# Machine-learning estimates for real and hypothetical materials (not first-principles results)

Compound  Theory  Remark  Effective gate work function φ_m,eff [eV]
SbTa on amorphous HfSiO4 with 2 O/nm² between them  ML-DFT-r2SCAN  a learned potential made the glass; this method failed a lab check  4.97
amorphous SiO₂ covered by crystalline YZrN₂  ML-DFT-r2SCAN  a learned potential made the glass; this method failed a lab check  3.05
amorphous SiO₂ covered by ZnTi  ML-DFT-r2SCAN  a learned potential made the glass; this method failed a lab check  3.96
amorphous Al₂O₃ covered by HfNb  ML-DFT-r2SCAN  a learned potential made the glass; this method failed a lab check  3.71
amorphous HfO₂ covered by Be₃Bi  ML-DFT-r2SCAN  a learned potential made the glass; this method failed a lab check  3.50
amorphous ZrO₂ covered by largely disordered BaPt  ML-DFT-r2SCAN  a learned potential made the glass; this method failed a lab check  3.51
amorphous HfO₂ covered by crystalline TiPdC₂  ML-DFT-r2SCAN  a learned potential made the glass; this method failed a lab check  4.44
amorphous ZrO₂ covered by Ir₃Ca  ML-DFT-r2SCAN  a learned potential made the glass; this method failed a lab check  3.83